* B4 Ga5 Y2 [No. 69]: ML-DFT (r2SCAN) ρλ 20.7 ×10⁻¹⁶ Ω m²
* Cu2 Ga1 Mg3 [No. 72]: ML-DFT (r2SCAN) ρλ 13.8 ×10⁻¹⁶ Ω m²
* NaTi2F8 [C2/m]: ML-r²SCAN+rVV10 ρλ 85 ×10⁻¹⁶ Ω m²
* Ta7CoNi9Ru6 [Amm2]: ML-DFT (r2SCAN) ρλ 21.7 ×10⁻¹⁶ Ω m²
* Fe2 In1 Zn8 [No. 12]: ML-DFT (r2SCAN) ρλ 20.0 ×10⁻¹⁶ Ω m²
* Sr2PtBN [P4/mmm]: ML-DFT (r2SCAN) ρλ 30.2 ×10⁻¹⁶ Ω m²
* Ge1 Hf4 N2 P1 [No. 187]: ML-DFT (r2SCAN) ρλ 16.2 ×10⁻¹⁶ Ω m²
* Ag3CrCl8 [C222]: ML-r²SCAN+U+rVV10 ρλ 66 ×10⁻¹⁶ Ω m²